yeah Ag0.98Cu0.02F has an ML-estimated thermal conductivity of 1.64 W/m·K